Estimated by a model fitted to DFT

{"formula": "SiC", "sg": "P63mc", "case": "Lu_C–V_C complex carrying total charge -1, 4H", "xc": "estimated r2SCAN", "long-range migration barrier [eV]": 4.83}
{"formula": "zinc-blende GaP", "case": "In_Ga substitutional defect paired with an empty P lattice site at nearest-neighbour distance", "xc": "estimated HSE06", "remark": "shallow levels aren't counted", "+1/-1 transition level relative to the CBM (downward) [eV]": 1.07}